Crystal & Symmetry & Method & Rigidity modulus [GPa] \\
\hline
ordered Al0.6In0.4H4NF4 & P42/mbc, tetragonal & ML-r²SCAN+rVV10 & 25.7 \\